Predictions of a model fitted to DFT for possibly hypothetical materials.

According to ML-DD-RSH-CAM with spin-orbit coupling, HS2Sc [Pnma] has a predicted E_g of 3.53 eV.
At the ML-HSE06 hybrid DFT level, F6GaLi3 [Pna21] shows a predicted E_g of 9.46 eV.
According to ML-HSE06 hybrid DFT, ordered Sr0.25Ca0.75Sc2Te0.75S2.25 [Immm] has a predicted E_g of 0.00 eV.
According to ML-HSE06 with spin-orbit coupling, C12O8S4Zr3 [Cmm2] has a predicted E_g of 2.26 eV.